* RbF(100) [Fm$\bar{3}$m]/Sr$_{3}$SiO$_{5}$(110) [P4/ncc] junction: ML-r²SCAN+rVV10 with HSE06 band edges barrier height for holes going from RbF to Sr$_{3}$SiO$_{5}$ -3.74 eV
* AlSb(110) [F$\bar{4}$3m]/PbBrF(001) [P4/nmm] junction: ML-r²SCAN+rVV10 with HSE06 band edges barrier height for holes going from AlSb to PbBrF 2.65 eV
* InGaSb$_{2}$(100) [P$\bar{4}$m2] [zincblende (110)]/SrS(100) [Fm$\bar{3}$m] junction: ML-r²SCAN+rVV10 with HSE06 band edges barrier height for holes going from InGaSb$_{2}$ to SrS 1.84 eV
* GaSb(110) [F$\bar{4}$3m]/LiC(101) [Immm] junction, lattice match 2: ML-r²SCAN+rVV10 with HSE06 band edges barrier height for holes going from GaSb to LiC 3.18 eV
* P-3m1 CaCd2P2(10-11) on I-43d Bi4Si3O12(110): ML-r²SCAN+rVV10 with HSE06 band edges barrier height for holes going from CaCd$_{2}$P$_{2}$ to Bi$_{4}$Si$_{3}$O$_{12}$ 2.67 eV
* MgAl$_{2}$O$_{4}$(110) [Fd$\bar{3}$m]/AlSb(110) [F$\bar{4}$3m] junction: ML-r²SCAN+rVV10 with HSE06 band edges barrier height for holes going from MgAl$_{2}$O$_{4}$ to AlSb -4.20 eV
* Fm-3m Rb2S(111) on Fm-3m Na2Te(110): ML-r²SCAN+rVV10 with HSE06 band edges barrier height for holes going from Rb$_{2}$S to Na$_{2}$Te 0.12 eV
* Fm-3m Li3Sb(111) on R-3c Al2O3(0001): ML-r²SCAN+rVV10 with HSE06 band edges barrier height for holes going from Li$_{3}$Sb to Al$_{2}$O$_{3}$ 4.68 eV
* AlSb(100) [F$\bar{4}$3m]/CdSnAs$_{2}$(110) [I$\bar{4}$2d] junction, lattice match 3: ML-r²SCAN+rVV10 with HSE06 band edges barrier height for holes going from AlSb to CdSnAs$_{2}$ 0.05 eV
* MgPSe$_{3}$(0001) [R$\bar{3}$]/Sc$_{2}$O$_{3}$(110) [Ia$\bar{3}$] junction: ML-r²SCAN+rVV10 with HSE06 band edges barrier height for holes going from MgPSe$_{3}$ to Sc$_{2}$O$_{3}$ -0.16 eV
* AlN(0001)A [P6$_{3}$mc]/AgInTe$_{2}$(001) [I$\bar{4}$2d] junction: ML-r²SCAN+rVV10 with HSE06 band edges barrier height for holes going from AlN to AgInTe$_{2}$ -2.65 eV
* Fm-3m RbCl(100) on I-42d MgSiAs2(100), fit 2: ML-r²SCAN+rVV10 with HSE06 band edges barrier height for holes going from RbCl to MgSiAs$_{2}$ -3.04 eV